# Neural-network predictions for real and hypothetical materials

[ML-DFT-HSE06] (102) Sb4TeSe5 surface (P21, monoclinic), from the bulk band edges: ionization energy = 5.39 eV
[ML-DFT-r2SCAN] tin germanide Sn2Ge (P-1, triclinic), interchange of one Ge atom and one Sn atom, charge: 0: formation energy of a pair of neighbouring anti-site defects = -0.03 eV
[ML-DFT-r2SCAN] W2Co12P7 (P312): E_f = -0.41 eV/atom
[ML-DFT-r2SCAN] Ta2B2PtO (R3m): elastic shear modulus = 98 GPa
[ML-r2SCAN+rVV10] cadmium tantalum selenide CdTaSe3 (P21/m, monoclinic), interchange of one Cd atom and one Ta atom, charge: 0: formation energy of a pair of neighbouring anti-site defects = 1.79 eV
[ML-HSE06 + SOC] interface of Al0.4375Ga0.5625P0.6875Sb0.3125 with InxGa1−xP (x = 0.25), strained to In0.25Al0.75As (001) (remark: this method failed a lab check): valence band offset ΔEv (positive if lower in In0.25Ga0.75P) = 0.27 eV
[ML-DFT-r2SCAN] V3Sc on amorphous ZrO2 (remark: a learned potential made the glass; this method failed a lab check): effective workfunction Φ_eff = 3.66 eV
[ML-DFT-r2SCAN] SiZrOxNy glass (Si:Zr = 95:5, O:N = 9:91) (remark: a learned potential made the glass): εs = 9.0
[ML-r2SCAN+rVV10] CuBe3GeS5 (C2221): incompressibility = 88 GPa
[ML-r2SCAN+rVV10 with HSE06 band edges] ML PtS2 on a TaN (100) electrode (remark: this method failed a lab check): ΦBn = 1.13 eV
[ML-DFT-r2SCAN] Y4Ta15Al6SeO50 (C2/m, monoclinic): average linear thermal expansion coefficient at 300 K = 5.5 ×10⁻⁶ K⁻¹
[ML-DFT-PBEsol] Sr3CaEu2Gd6O16 (P21/c) (remark: without LO-TO splitting): top zone-centre optical mode = 583 cm^-1